Surrogate-model predictions

| compound | symmetry | system | theory | remark | result |
|---|---|---|---|---|---|
| A-lanthana | - | Cu_La–O_i center | ML-HSE06 | - | binding energy (energy released on pairing) for neutral defects 0.7 eV |
| cubic boron nitride | - | F_N–P_N center | ML-predicted HSE06 | shallow levels aren't counted | (1+/0) level relative to the valence band maximum 3.6 eV |
| α-quartz silicon dioxide | No. 154 | S_O–Zn_Si center | ML-HSE06 | - | binding energy (energy released on pairing) for n-type limit, E_F = E_c 0.81 eV |
| wurtzite ZnO | P63mc | F on O's site next to interstitial Cr | estimated HSE06 | - | binding energy (energy released on pairing) for (F_O–Cr_i)^{3+} formed from F_O^{1+} + Cr_i^{2+} -1.08 eV |
| 4H-silicon carbide | - | N_C–S_Si center | surrogate HSE06 | - | binding energy (energy released on pairing) for (N_C–S_Si)^{1+} formed from N_C^{1+} + S_Si^{0} 1.33 eV |
| zinc-blende InP | F-43m | Mo on In's site next to a vacancy of In | ML-HSE06 | shallow levels aren't counted | (1+/0) level relative to the valence band maximum 0.26 eV |
| gallium(III) nitride | - | Ga_i–H_i center | estimated HSE06 | shallow levels aren't counted | (2+/0) level relative to the valence band maximum 2.55 eV |
| fluorite-type calcium fluoride | No. 225 | migration of the germanium interstitial, charge state -2 | ML-r²SCAN | - | migration barrier 0.95 eV |